Y3Fe2Au2Si4 (R-3m) by ML-r²SCAN => energy of the lowest-lying plasmon 16 eV
Cu4 Pt3 Sc1 (Immm, #71) by ML-r²SCAN => energy of the lowest-lying plasmon 13 eV
Y4RhCuPd2 (P2/m) by ML-r²SCAN => energy of the lowest-lying plasmon 11 eV
Rh9 Sc2 Zr1 (P4/mmm, #123) by ML-r²SCAN => energy of the lowest-lying plasmon 10 eV